{"formula": "50SiO2·40SrO·10MgO glass", "xc": "an ML model of a learned potential", "density [g/cm3]": 3.39}
{"formula": "Ge0.72Al0.28O1.471N0.26 glass", "xc": "an ML model of a learned potential", "density [g/cm3]": 3.49}